Pb2ZrTiO6(100) (I4mm) [perovskite (110)] grown on TaP(001) (I41md), fit 3 by ML-r2SCAN+rVV10 (remark: this method failed a lab check) → work of interfacial separation 3.4 J/m2
Au(111) (Fm-3m) grown on CuGaSe2(110) (I-42d) by ML-r2SCAN+rVV10 (remark: this method failed a lab check) → work of interfacial separation 1.0 J/m2
TbHg(111) (Pm-3m) grown on MoTe2(0001) (P63/mmc) by ML-r2SCAN+rVV10 (remark: this method failed a lab check) → work of interfacial separation 1.0 J/m2
AlN(10-10) (P63mc) grown on CdP2(100) (Pna21) by ML-r2SCAN+rVV10 (remark: this method failed a lab check) → work of interfacial separation 1.2 J/m2
CdSe(110) (F-43m) grown on Li2Se(110) (Fm-3m) by ML-r2SCAN+rVV10 (remark: this method failed a lab check) → work of interfacial separation 0.9 J/m2
Mo(110) (Im-3m) grown on Na2Se(110) (Fm-3m), fit 3 by ML-r2SCAN+rVV10 (remark: this method failed a lab check) → work of interfacial separation 1.1 J/m2
Y5Si3(10-10) (P63/mcm) grown on ThN(111) (Fm-3m) by ML-r2SCAN+rVV10 (remark: this method failed a lab check) → work of interfacial separation 2.7 J/m2
WSi2(110) (I4/mmm) grown on GeO2(101) (P42/mnm) by ML-r2SCAN+rVV10 (remark: this method failed a lab check) → work of interfacial separation 2.1 J/m2
Fm-3m KCl(110) on Pm-3m ErMg(100) by ML-r2SCAN+rVV10 (remark: this method failed a lab check) → work of interfacial separation 0.7 J/m2
Rh(100) (Fm-3m) grown on CoSi(110) (P213), fit 2 by ML-r2SCAN+rVV10 (remark: this method failed a lab check) → work of interfacial separation 4.9 J/m2
Fm-3m HfN(100) on Fd-3m Ge(100) by ML-r2SCAN+rVV10 (remark: this method failed a lab check) → work of interfacial separation 2.0 J/m2
Fm-3m Pt(111) on F-43m BeTe(110) by ML-r2SCAN+rVV10 (remark: this method failed a lab check) → work of interfacial separation 1.9 J/m2
PbZrO3(100) (Pbam) grown on InPS4(100) (I-4) by ML-r2SCAN+rVV10 (remark: this method failed a lab check) → work of interfacial separation 0.5 J/m2
TiO2(112) (I41/amd) grown on Hf3AlN(010) (Cmcm) by ML-r2SCAN+rVV10 (remark: this method failed a lab check) → work of interfacial separation 3.3 J/m2
Ta2O5(100) (C2/c) grown on Pd3P2S8(0001) (P-3m1) by ML-r2SCAN+rVV10 (remark: this method failed a lab check) → work of interfacial separation 0.2 J/m2
Fd-3m YRh2(110) on I4mm BaSrTi2O6(100) [perovskite (110)] by ML-r2SCAN+rVV10 (remark: this method failed a lab check) → work of interfacial separation 2.1 J/m2